Compound & Symmetry & System & Functional & Result \\
\hline
(111)-oriented tetragonal Zr-Sc-Sn-Ru compound Zr$_9$Sc$_4$Sn$_2$Ru$_2$ surface & P4/mmm & - & ML-r2SCAN & adsorption energy of H2O by r2SCAN -1.13 eV \\
(210)-oriented orthorhombic In-Tl compound In$_2$Tl surface & Pnma & - & ML-r2SCAN & adsorption energy of H by r2SCAN 0.43 eV \\
hexagonal lutetium yttrium oxide (LuYO$_3$) & P6$_3$/mmc & (10$\bar{1}$0) surface plane & an ML model of the study of adsorption in HSE06+D4 (starting from r²SCAN's structures) & adsorption energy of F by HSE06+D4 -0.26 eV \\
(101)-oriented tetragonal Mg-Al-Zn-Ag compound Mg$_3$AlZn$_{11}$Ag surface & P$\bar{4}$2m & - & ML-RPBE & adsorption energy of H by RPBE 0.14 eV \\
tetragonal ruthenium iron nitride (Ru$_2$FeN$_3$) & I4/mmm & (001) surface plane & ML-RPBE & adsorption energy of H by RPBE -0.24 eV \\
AlTi4Si3As4 & P-42m & (112) surface & ML-BEEF-vdW, on RPBE's structures & adsorption energy of O by BEEF-vdW -1.46 eV \\
(0001)-oriented hexagonal Mg-Al-Pt compound Mg$_8$Al$_3$Pt$_9$ surface & P6$_3$/mmc & - & an ML model of the study of adsorption in HSE06 (starting from r²SCAN's structures) & adsorption energy of H by HSE06 -0.54 eV \\
Mg6Cu2In & Immm & (001) surface & an ML model of the study of adsorption in HSE06+D4 (starting from r²SCAN+rVV10's structures) & adsorption energy of CO by HSE06+D4 -0.63 eV \\
(112)-oriented orthorhombic Pr-Cu-Cd compound Pr$_2$CuCd$_2$ surface & Immm & - & ML-RPBE & adsorption energy of O by RPBE -2.05 eV \\
cubic magnesium vanadium telluride (MgV$_2$Te$_4$) & Fd$\bar{3}$m & (100) surface plane & ML-r2SCAN & adsorption energy of NH3 by r2SCAN -1.03 eV \\
ZnAlPSe & R3m & (11-20) surface & an ML model of the study of adsorption in HSE06+D4 (starting from r²SCAN's structures) & adsorption energy of S by HSE06+D4 -0.22 eV \\
rhombohedral calcium magnesium nitride (CaMgN) & R$\bar{3}$m & (11$\bar{2}$6) surface plane & ML-RPBE & adsorption energy of H by RPBE -0.74 eV \\
trigonal silver scandium titanium telluride (AgScTi$_2$Te$_6$) & P$\bar{3}$1m & (0001) surface plane & an ML model of the study of adsorption in HSE06 (starting from r²SCAN's structures) & adsorption energy of H by HSE06 0.92 eV \\
monoclinic nickel copper tin antimonide (Ni$_2$Cu$_5$Sn$_4$Sb$_4$) & Cm & (311) surface plane & an ML model of the study of adsorption in HSE06 (starting from r²SCAN+rVV10's structures) & adsorption energy of CO by HSE06 -1.20 eV \\
orthorhombic neodymium lithium sulfide (Nd$_3$LiS$_2$) & Immm & (010) surface plane & ML-r2SCAN & adsorption energy of H by r2SCAN -0.74 eV \\
rhombohedral copper zinc germanide (Cu$_6$Zn$_8$Ge) & R$\bar{3}$ & (0001) surface plane & ML-r2SCAN & adsorption energy of O by r2SCAN 0.25 eV \\
(100)-oriented NaCl-type gadolinium phosphide surface & - & - & ML-BEEF-vdW, on RPBE's structures & adsorption energy of H by BEEF-vdW 0.54 eV \\
TiZnB & Cmcm & (111) surface & an ML model of the study of adsorption in HSE06 (starting from r²SCAN's structures) & adsorption energy of O by HSE06 -1.92 eV \\
(100)-oriented monoclinic Y-Nb-Al compound Y$_2$Nb$_3$Al$_4$ surface & P2$_1$/c & - & ML-RPBE & adsorption energy of O by RPBE -2.24 eV \\
hexagonal zirconium cerium oxide (Zr$_5$Ce$_3$O) & P6$_3$/mcm & (11$\bar{2}$2) surface plane & ML-r2SCAN & adsorption energy of N by r2SCAN -3.40 eV \\
(0001)-oriented trigonal As$_4$RhTe$_8$ surface & P$\bar{3}$m1 & - & ML-RPBE & adsorption energy of C by RPBE 4.60 eV \\
Ba3Zn8 & Immm & (011) surface & ML-RPBE & adsorption energy of H by RPBE -0.13 eV \\
orthorhombic yttrium osmium boride (YOs$_2$B$_2$) & Fddd & (102) surface plane & ML-r2SCAN & adsorption energy of H by r2SCAN -1.14 eV \\
(10$\bar{1}$)-oriented monoclinic Sc$_4$In$_{28}$Hg$_8$Se$_3$S$_{21}$ surface & Pm & - & an ML model of the study of adsorption in HSE06 (starting from r²SCAN+rVV10's structures) & adsorption energy of H by HSE06 0.09 eV \\